Estimates only: a machine-learned model predicted what each named method would give, and no value below is a calculation or measurement. Some random noise has been added.

The table lists the ML-estimated DFT (r2SCAN) segregation energy (final minus initial energy as the dopant leaves the semiconductor interior for the best interface site) for C at a site normally held by Si at the a-In0.9P0.1O1.6/Si (100) interface (remark: an idealized interface; a learned potential made the glass) as about -1.79 eV.
With ML-estimated DFT (r2SCAN), the interface segregation energy (lowest-energy interface site minus semiconductor bulk site) for one Be atom in place of a host Si atom at an interface site in the YPb2/SiGe (110) stack (remark: an idealized interface) is -1.0 eV.
If ML-estimated DFT (r2SCAN) is used for interstitial Ti at the boundary between Ge (110) and a film of GdSi (remark: an idealized interface), the resulting dopant segregation energy is -3.4 eV.
With exchange and correlation described by ML-estimated DFT (r2SCAN), the dopant segregation energy (best interface site relative to the semiconductor interior, negative if the interface is preferred) for one S atom in place of a host Si atom at the plane of contact between a-TaYO4 and Si (100) (remark: an idealized interface; a learned potential made the glass) is -1.63 eV.
Q: What is the ML-estimated DFT (r2SCAN) minimum segregation energy (interface minus semiconductor interior, at the most favourable site) for Sb at a site normally held by Si sitting between the Ta5Si3 film and the Si (111) surface (remark: an idealized interface)? A: -0.31 eV.
In the ML-estimated DFT (r2SCAN) description of an interface between a-Zr0.9Al0.1O1.95 and Si (100) containing an interstitial Fe atom (remark: an idealized interface; a learned potential made the glass), the segregation energy (minimum dopant energy over interface sites minus its energy within the semiconductor) is 0.15 eV.
Turning to AuZn on Si (110) with Ag at an interstitial site at the interface (remark: an idealized interface), the ML-estimated DFT (r2SCAN) interfacial segregation energy amounts to -2.42 eV.
